Approximate values: calculated results with some random noise added.

Density functional theory with approximate HSE06 + spin-orbit coupling puts the conduction-band offset (Al0.875Ga0.125Sb minus GaAs0.1875Sb0.8125) for the interface of GaAs1−xSbx (x = 0.8125) with AlxGa1−xSb (x = 0.875), (001) orientation, at the in-plane lattice constant of AlAs0.125Sb0.875 at 0.9 eV.
Applied to the interface of Ge with Al0.625Ga0.375P0.75Sb0.25, (110) orientation, at the in-plane lattice constant of Ge (remark: this method failed a lab check: barrier for electrons), approximate HSE06 + spin-orbit coupling gives the conduction-band offset (Al0.625Ga0.375P0.75Sb0.25 minus Ge) as about 0.1 eV.
Turning to the interface of ZnSe1−xTex (x = 0.4375) with In0.5625Al0.4375As0.5625P0.4375, (110) orientation, at the in-plane lattice constant of In0.375Ga0.625As (remark: this method failed a lab check: barrier for electrons), the approximate HSE06 + spin-orbit coupling conduction-band offset (In0.5625Al0.4375As0.5625P0.4375 minus ZnSe0.5625Te0.4375) amounts to about -0.1 eV.
The short answer is that the approximate HSE06 + spin-orbit coupling conduction-band offset (Cd0.8125Mg0.1875Te minus Hg0.3125Mg0.6875Te) for the interface of HgxMg1−xTe (x = 0.3125) with CdxMg1−xTe (x = 0.8125), (001) orientation, at the in-plane lattice constant of CdTe is about 0.24 eV.
For the interface of MgS1−xSex (x = 0.8125) with Zn0.6875Cd0.3125S0.375Te0.625, (001) orientation, at the in-plane lattice constant of InP, the conduction-band offset (Zn0.6875Cd0.3125S0.375Te0.625 minus MgS0.1875Se0.8125) expected from approximate HSE06 + spin-orbit coupling is about -0.37 eV.
For GaSb/In0.9375Al0.0625As on InAs(001), we find the approximate HSE06 + spin-orbit coupling conduction-band offset (In0.9375Al0.0625As minus GaSb) to be about -1.16 eV.
The approximate HSE06 + spin-orbit coupling data give the conduction-band offset (Al0.3125Ga0.6875As minus Al0.75Ga0.25As) for the interface of AlxGa1−xAs (x = 0.75) with AlxGa1−xAs (x = 0.3125), (001) orientation, at the in-plane lattice constant of GaAs as -0.3 eV.
